Machine-learning estimates, not calculations

Q: What does ML-estimated HSE06 give for Se on O's site next to Zr on Hf's site in monoclinic HfO2 [P21/c] (remark: shallow levels aren't counted)?
A: The transition level above valence band (+6/+4) is 0.73 eV.